Machine-learning estimates, not calculations

## fluorite CeO₂, In at the Ce position neighboring Mn at an interstitial site
ML-HSE06 results
remark: shallow levels aren't counted
transition level below conduction band (0/-1): 0.53 eV

## GaAs, Lu at the Ga position neighboring W at the Ga position
ML-estimated HSE06 results
remark: shallow levels aren't counted
transition level below conduction band (+2/+1): 0.97 eV